Neither calculated nor measured, every value below is a machine-learned model's estimate of what the named method would find. Some random noise has been added.

With exchange and correlation described by ML-predicted HSE06, the E_bind (> 0 is attractive) for neutral pair from neutral constituents for a missing O atom paired with an Al-on-La substitution in hexagonal lanthanum sesquioxide is 0.36 eV.
At the ML-predicted HSE06 level, the binding energy Eb (neutral pair from neutral constituents, energy cost of separating the pair) for Sb_Te–Li_i in cubic CdTe is 1.7 eV.
The ML-predicted HSE06 value of the binding energy of the complex (energy released on pairing) for neutral pair from neutral constituents for Mo(i)–H(i) in ferroelectric orthorhombic hafnium(IV) oxide is 0.6 eV.
Based on ML-predicted HSE06, the binding energy (isolated defects minus complex) for neutral pair from neutral constituents for a nearest-neighbor Na<sub>i</sub>–Bi<sub>O</sub> pair in ZrHfO<sub>4</sub> (Pc, ordered mixed crystal) is estimated at 2.5 eV.
ML-predicted HSE06 predicts the neutral complex binding energy for the 1NN complex of the gold adatom with the In_W substitutional defect in ML tungsten disulfide to be 1.13 eV.
This section concerns phosphorus at a site normally held by Mo immediately neighbouring an extra oxygen atom on the monolayer in ML molybdenum ditelluride, whose neutral complex binding energy in ML-predicted HSE06 is 1.22 eV.
